mercury molybdenum selenide HgMo3Se6 (C2/m), (31-1)-oriented surface
functional: ML-r2SCAN+rVV10
E_vac − E_VBM: 5.10 eV

barium tin vanadium oxide Ba8Sn3V4O24 (Cmmm), (010)-oriented surface
functional: ML-r2SCAN
E_vac − E_VBM: 4.77 eV